InAl31N32 (space group P-43m), (331) surface by ML-r2SCAN => surface formation energy 2.76 J m⁻²